Surrogate-model predictions

P4/nmm TaMoN(001) on P4/nmm BaHfN2(001) by ML-estimated r2SCAN+rVV10 (remark: this method failed a lab check: work of separation) -> work of separation 0.77 J/m²